Task: estimate the ML-r2SCAN result for hexagonal intermetallic Mg14GaBi in P-6m2, No. 187.
Answer: ΔHf -0.01 eV per atom

Task: estimate the ML-r2SCAN+U, with HSE06's ε∞ result for CaSO4 in I-4.
Answer: total (electronic + ionic) dielectric constant 5.00

Task: estimate the ML-r2SCAN+rVV10 result for Cs2SnTe3 in Pbca.
Answer: ΔHf -0.87 eV per atom

Task: estimate the ML-HSE06 result for monoclinic CsAcSiSe4 in P21/m, No. 11.
Answer: estimated energy gap 3.15 eV

Task: estimate the ML-r2SCAN result for rhombohedral intermetallic Co4Zn2GaAl in R-3m, No. 166.
Answer: bulk modulus B 155 GPa

Task: estimate the ML-PBEsol result for a (001)-oriented tetragonal intermetallic MnCoSn4 surface in P4/mcc, No. 124.
Answer: surface energy γ 0.95 J m-2

Task: estimate the ML-r2SCAN result for the (001) surface of ZrNiGe2 in P4/nmm.
Answer: work function Φ 4.75 eV

Task: estimate the ML-r2SCAN result for a (101)-oriented tetragonal intermetallic SrY4Ag2 surface in P42/mnm, No. 136.
Answer: work function Φ 2.92 eV

Q: What does an ML model of a learned potential give for amorphous Al42Mg32La22Si4 oxide?
A: The specific mass is 3.90 g/cm^3.

Q: What does ML-HSE06 give for monoclinic Cu3NiSi4N8 in P21, No. 4?
A: The estimated energy gap is 1.61 eV.

Task: estimate the ML model of a dielectric-dependent hybrid+SOC result for the β-Al0.25In0.5Ga1.25O3/β-(InxGa1−x)2O3 (x = 0.125) heterojunction on β-Al0.75In0.5Ga0.75O3(010) (remark: this method failed a lab check).
Answer: conduction band offset ΔEc (positive if lower in β-Al0.25In0.5Ga1.25O3) 0.03 eV

Q: What does ML-r2SCAN+rVV10, quasi-harmonic to first order give for cubic magnesium selenide (MgSe) in F-43m, No. 216?
A: The direction-averaged linear expansion coefficient αL(300 K) computed with the r2SCAN functional is 5.4 10⁻⁶/K.

Task: estimate the ML-HSE06+SOC result for the GaAs1−xSbx (x = 0.6875)/AlP heterojunction on AlAs(001) (remark: this method failed a lab check).
Answer: conduction band offset ΔEc (positive if lower in GaAs0.3125Sb0.6875) -0.51 eV

Q: What does ML-r2SCAN on a learned potential's paths give for Al hopping between interstitial positions in cubic gallium aluminum arsenide GaAl3As4 in P-43m, No. 215 (ion charge: 3, path: the easiest)?
A: The migration barrier is 1.17 eV.

Task: estimate the ML-r2SCAN+rVV10 result for monoclinic calcium scandium silver telluride Ca2ScAgTe4 in P2/m, No. 10.
Answer: estimated energy gap 0.50 eV

Q: What does ML-r2SCAN give for cubic aluminum magnesium oxide Al4Mg2O in Fd-3m, No. 227?
A: The G is 38.3 GPa.